Estimated by a model fitted to DFT

1. θ-Al2O3, vacancy-Fe pair (Va_{Al}–Fe_{Al}): estimated hybrid DFT (HSE06) binding energy (positive if they attract) (Fe_Al(0) + v_Al(+1) → Fe_Al–v_Al(+1)) 0.31 eV
2. wurtzite GaN (space group P6_3mc), La-Cd pair (La_{Ga}–Cd_{Ga}): ML-predicted hybrid DFT (HSE06) (remark: shallow levels aren't counted) transition level above valence band (+1/0) 0.1 eV
3. monoclinic HfO2, Va_{Hf}-mediated Ni_{Hf} diffusion, q = -2: surrogate DFT (r2SCAN) migration barrier 3.31 eV
4. 4H-SiC, Sb-P pair (Sb_{C}–P_{Si}): ML-estimated hybrid DFT (HSE06) binding energy (positive if they attract) (Fermi level at the conduction band's bottom) 0.73 eV